Neural-network predictions for real and hypothetical materials:

ML-hybrid DFT (HSE06) gives the (11-1) surface of Y2IrCrO6 (space group P21/c) (from the bulk band edges) an ionisation energy of 4.8 eV.
ML-r2SCAN+rVV10 predicts that the (110) surface of SnBeSe2 (space group Pmc21) (from the bulk band edges) has an ionisation energy of 5.0 eV.
ML-DFT (r2SCAN) gives the (10-12) surface of Sr2ZnO3 (space group P-3m1) (from the bulk band edges) an ionisation energy of 4.0 eV.
ML-hybrid DFT (HSE06) gives the (111) face of TeO2 (tellurium dioxide) (space group Pbca) (from the bulk band edges) an ionisation energy of 6.3 eV.